All results below come from a machine-learned surrogate that estimates what the named method would give; none is a calculation or measurement. Some random noise has been added.

Method: surrogate r2SCAN; property: interfacial segregation energy; structure: a single Bi atom replacing Si at the interface between Al and Si(111) (remark: an idealized interface); value: -1.12 eV.
Next is a defect pair in SiGe, ordered as zinc blende (the real alloy is random) with the O interstitial next to the Ni_i defect (remark: all defects neutral), where surrogate HSE06 puts the defect-defect binding energy at 0.8 eV.
When Sn(100)/Ga-ended Ti2GaC(0001) (211 MAX structure) with O at a coverage of 0.80 ML between film and substrate (remark: not checked against measurements) is treated with surrogate r2SCAN, the relaxed separation work (lower of the values for leaving the impurity on the film or on the substrate) is about 0.08 J/m².
Turning to the Sb-on-Si substitution paired with substitutional Na on the Si site at nearest-neighbour distance in SiGe, the surrogate HSE06 complex binding energy (sum of the two neutral formation energies minus that of the neutral pair) amounts to 1.4 eV.
With the surrogate HSE06 functional, the pair binding energy (neutral charge states, negative if unbound) for Na on the Si sublattice immediately neighbouring Pd on the Si sublattice in Si (Fd-3m) works out to 2.0 eV.
Surrogate r2SCAN interfacial dopant segregation energy for the Ru_i defect at the interface between Er3Si5 and Ge(001) (remark: an idealized interface): -2.8 eV.
Q: What is the surrogate HSE06 pair binding energy for an extra H atom between lattice sites immediately neighbouring H occupying one N site in GaN (P63mc) (remark: all defects neutral)? A: about 2.98 eV.
The bulk-to-interface segregation energy that surrogate r2SCAN assigns to substitutional P on the Si site at the interface of Sr (fcc) on Si(111) (remark: an idealized interface) is about -1.94 eV.
Our surrogate r2SCAN estimate of the impurity-modified work of separation for In(101)/Ta-ended ε-Fe2N-type Ta2N(0001) with 5.0 atoms/nm² of O between film and substrate (remark: not checked against measurements) is 1.2 J/m2.
